Surrogate-model predictions

Formula  Method  Work of separation [J m⁻²]
Co2AlSi2(0001) [P-3m1] on ScSe(100) [Fm-3m]  surrogate r2SCAN+rVV10  1.96
Na(110) [Im-3m] on Ti(10-10) [P63/mmc]  surrogate r2SCAN+rVV10  1.21